Estimated by a model fitted to DFT

film of cubic GaP (110) on orthorhombic SnWO$_{4}$ (010)
functional: ML-estimated r2SCAN+rVV10
work of separation W$_{sep}$: 0.4 J m-2

film of cubic NaCl (100) on orthorhombic RuAs$_{2}$ (101)
functional: ML-estimated r2SCAN+rVV10
work of separation W$_{sep}$: 0.36 J m-2

film of cubic PaAs (100) on trigonal Ti$_{2}$O (01$\bar{1}$1)
functional: ML-estimated r2SCAN+rVV10
work of separation W$_{sep}$: 2.26 J m-2

RuAl (110)/MnP-type PtSi (210) stack
functional: ML-estimated r2SCAN+rVV10
remark: this method has passed no lab check, and failed one on pairs that react
work of separation W$_{sep}$: 3.11 J m-2

film of cubic LaSn$_{3}$ (100) on cubic HfW$_{2}$ (100)
functional: ML-estimated r2SCAN+rVV10
work of separation W$_{sep}$: 3.5 J m-2

film of orthorhombic PbO (100) on monoclinic Al$_{2}$O$_{3}$ (100)
functional: ML-estimated r2SCAN+rVV10
work of separation W$_{sep}$: 0.4 J m-2

film of cubic Li$_{3}$NbO$_{4}$ (100) on tetragonal LaOCl (001)
functional: ML-estimated r2SCAN+rVV10
work of separation W$_{sep}$: 0.31 J m-2

Pnma PbCl2(100) on I-42d CaGeN2(110)
functional: ML-estimated r2SCAN+rVV10
work of separation W$_{sep}$: 0.66 J m-2

film of cubic PbTe (100) on cubic HgF$_{2}$ (111)
functional: ML-estimated r2SCAN+rVV10
work of separation W$_{sep}$: 0.97 J m-2

film of cubic C (100) on rhombohedral NdAlO$_{3}$ (11$\bar{2}$0)
functional: ML-estimated r2SCAN+rVV10
work of separation W$_{sep}$: 1.82 J m-2

film of monoclinic TaSe$_{3}$ (001) on cubic Pb (110)
functional: ML-estimated r2SCAN+rVV10
work of separation W$_{sep}$: 0.72 J m-2

film of rhombohedral Bi$_{2}$Te$_{2}$S (0001) on cubic PbF$_{2}$ (111)
functional: ML-estimated r2SCAN+rVV10
work of separation W$_{sep}$: 0.33 J m-2

film of trigonal PtSe$_{2}$ (0001) on hexagonal Re (0001)
functional: ML-estimated r2SCAN+rVV10
work of separation W$_{sep}$: 1.82 J m-2

film of cubic Pt (111) on orthorhombic RuGa$_{2}$ (010)
functional: ML-estimated r2SCAN+rVV10
remark: this method failed a lab check: work of separation
work of separation W$_{sep}$: 3.94 J m-2

film of cubic Co$_{2}$FeAl (111) on tetragonal InGaAs$_{2}$ (100) [zincblende (110)]
functional: ML-estimated r2SCAN+rVV10
remark: this method failed a lab check: work of separation
work of separation W$_{sep}$: 2.7 J m-2

film of hexagonal Mg (10$\bar{1}$0) on monoclinic LaNbO$_{4}$ (22$\bar{1}$)
functional: ML-estimated r2SCAN+rVV10
remark: this method failed a lab check: work of separation
work of separation W$_{sep}$: 1.01 J m-2

R-3m KErS2(0001) on R-3m RbDyO2(10-14)
functional: ML-estimated r2SCAN+rVV10
work of separation W$_{sep}$: 0.47 J m-2

film of hexagonal PdTe (10$\bar{1}$0) on rhombohedral RbNdO$_{2}$ (0001)
functional: ML-estimated r2SCAN+rVV10
remark: this method failed a lab check: work of separation
work of separation W$_{sep}$: 0.45 J m-2

film of cubic NbRuSb (110) on rhombohedral RbIO$_{3}$ (11$\bar{2}$0)
functional: ML-estimated r2SCAN+rVV10
work of separation W$_{sep}$: 2.47 J m-2

Zr (0001)/rock salt-type KCl (110) stack
functional: ML-estimated r2SCAN+rVV10
remark: this method failed a lab check: a work of adhesion's change between two substrates
work of separation W$_{sep}$: 0.86 J m-2

film of cubic TmTl (110) on hexagonal CrSb (0001)
functional: ML-estimated r2SCAN+rVV10
work of separation W$_{sep}$: 1.98 J m-2

P63/mmc Ru(0001) on Pm-3m TmAu(100)
functional: ML-estimated r2SCAN+rVV10
work of separation W$_{sep}$: 3.92 J m-2

film of rhombohedral PtCoO$_{2}$ (0001) on orthorhombic Ca$_{2}$Si (011)
functional: ML-estimated r2SCAN+rVV10
remark: this method failed a lab check: work of separation
work of separation W$_{sep}$: 4.13 J m-2

film of cubic Pt (110) on tetragonal CuAu (001)
functional: ML-estimated r2SCAN+rVV10
work of separation W$_{sep}$: 4.1 J m-2

Al (001)/niobium monoxide-type NbO (110) stack
functional: ML-estimated r2SCAN+rVV10
remark: this method has passed no lab check, and failed one on pairs that react
work of separation W$_{sep}$: 2.81 J m-2

film of orthorhombic HfSi (001) on tetragonal SrWO$_{4}$ (101)
functional: ML-estimated r2SCAN+rVV10
remark: this method failed a lab check: work of separation
work of separation W$_{sep}$: 0.94 J m-2

film of tetragonal NbRu (101) on tetragonal TaNi$_{2}$ (110)
functional: ML-estimated r2SCAN+rVV10
work of separation W$_{sep}$: 4.74 J m-2

film of tetragonal Sn (110) on tetragonal Ca$_{2}$ZnN$_{2}$ (110)
functional: ML-estimated r2SCAN+rVV10
remark: this method failed a lab check: work of separation
work of separation W$_{sep}$: 0.95 J m-2

film of cubic TiC (100) on hexagonal Co (0001)
functional: ML-estimated r2SCAN+rVV10
work of separation W$_{sep}$: 3.56 J m-2

film of cubic TmIn$_{3}$ (110) on cubic ScPtSb (110)
functional: ML-estimated r2SCAN+rVV10
remark: this method failed a lab check: work of separation
work of separation W$_{sep}$: 2.28 J m-2

tetragonal CdSiAs₂(110)/rhombohedral RbLaS₂(101̄1) junction
functional: ML-estimated r2SCAN+rVV10
work of separation W$_{sep}$: 0.44 J m-2

film of tetragonal Sn (110) on cubic SrS (100)
functional: ML-estimated r2SCAN+rVV10
remark: this method failed a lab check: work of separation
work of separation W$_{sep}$: 0.42 J m-2